# A fitted model's guesses for possibly hypothetical materials (not first-principles results)

## MgPtFe2O6 (space group R3, No. 146)
ML-r²SCAN results
m*_pol (electron): 4.7 m₀

## CaGa4PbSe8 (space group Cc, No. 9)
ML-r2SCAN+rVV10 and r2SCAN results
m*_pol (electron): 1.23 m₀

## TiCa2O4 (space group P4_2/mbc, No. 135)
ML-r²SCAN results
m*_pol (electron): 3.27 m₀

## MgIn2Se4 (space group I-4, No. 82)
ML-r2SCAN+rVV10 and r2SCAN results
m*_pol (electron): 0.205 m₀

## ordered AgInTe0.5S1.5 (space group P-1, No. 2)
ML-r²SCAN results
m*_pol (electron): 0.136 m₀

## Ba2MgS3 (space group P-3m1, No. 164)
ML-r²SCAN results
m*_pol (electron): 0.84 m₀

## AsSI (space group Pnma, No. 62)
ML-r2SCAN+rVV10 and r2SCAN results
m*_pol (electron): 0.49 m₀

## Cs2K8La3In3O14 (space group P-1, No. 2)
ML-r²SCAN results
m*_pol (electron): 0.81 m₀

## Si6B15N14 (space group P-3, No. 147)
ML-r²SCAN results
m*_pol (electron): 1.08 m₀

## DyAlAs2 (space group R3m, No. 160)
ML-r²SCAN results
m*_pol (electron): 0.42 m₀

## Ca3Au3Al4 (space group I-43d)
ML-r²SCAN results
m*_pol (electron): 0.61 m₀

## SiNb3O6 (space group R-3, No. 148)
ML-r2SCAN+U results
m*_pol (electron): 5.5 m₀

## ordered Cu2Cd0.5Hg0.5SnS4 (space group P-42m, No. 111)
ML-r²SCAN results
m*_pol (electron): 0.069 m₀

## Sr2TbSbO6 (space group I4/m)
ML-r²SCAN results
m*_pol (electron): 0.66 m₀

## Sb2Se2Te (space group R3m)
ML-r2SCAN+rVV10 and r2SCAN results
m*_pol (electron): 0.184 m₀

## NZP-type BaTi4(PO4)6
ML-r²SCAN results
m*_pol (electron): 14.0 m₀

## ordered Nd4Si1.5Ge1.5S12 (space group R3c, No. 161)
ML-r²SCAN results
m*_pol (electron): 2.15 m₀

## Sr2Sb2O7 (space group Fd-3m, No. 227)
ML-r²SCAN results
m*_pol (electron): 0.283 m₀

## Ac3In5As4S6 (space group Pmm2, No. 25)
ML-r²SCAN results
m*_pol (electron): 0.181 m₀

## ordered Ba1.5Sr1.5Po2S (space group I-42d, No. 122)
ML-r2SCAN+rVV10 and r2SCAN results
m*_pol (electron): 0.55 m₀

## ordered In0.5Ga0.5PS4 (space group P222, No. 16)
ML-r2SCAN+rVV10 and r2SCAN results
m*_pol (electron): 5.4 m₀

## ordered Ba0.5Ca1.5Si (space group Pmc2_1, No. 26)
ML-r²SCAN results
m*_pol (electron): 0.277 m₀

## RhOF (space group P3m1, No. 156)
ML-r2SCAN+rVV10 and r2SCAN results
m*_pol (electron): 2.53 m₀

## Cs2SrThSe4 (space group P2/m, No. 10)
ML-r2SCAN+rVV10 and r2SCAN results
m*_pol (electron): 0.93 m₀

## HfSc2CdAg2Se3S4 (space group P21/m)
ML-r²SCAN results
m*_pol (electron): 1.26 m₀

## Sn3N4 (space group P31c, No. 159)
ML-r²SCAN results
m*_pol (electron): 0.157 m₀

## Li2Al2O5 (space group Ima2)
ML-r²SCAN results
m*_pol (electron): 2.70 m₀

## Rb2V6GeB4O24 (space group P2_1, No. 4)
ML-r²SCAN results
m*_pol (electron): 14.0 m₀

## MgZn2TeO6 (space group C2/c, No. 15)
ML-r²SCAN results
m*_pol (electron): 0.43 m₀

## BaMg2In2N4 (space group Cm)
ML-r²SCAN results
m*_pol (electron): 0.220 m₀

## ordered Mg0.5Zn0.5Te (space group P-4m2, No. 115)
ML-r2SCAN+rVV10 and r2SCAN results
m*_pol (electron): 0.169 m₀

## HNO3 (space group Cm, No. 8)
ML-r²SCAN results
m*_pol (electron): 14.0 m₀